Estimates for ideal, clean interfaces

| Compound | Functional | Remark | Result |
|---|---|---|---|
| Fm-3m Cu(110) on P21/c As2Se3(010) | estimated r2SCAN+rVV10 | this method failed a lab check: work of separation | work of separation (WoS) 1.1 J m⁻² |
| Nb2O5(100) (B-type pentoxide type) with an Os(0001) overlayer | estimated r2SCAN+rVV10 | this method failed a lab check: a work of adhesion's change between two substrates | interfacial cleavage energy 1.5 J m⁻² |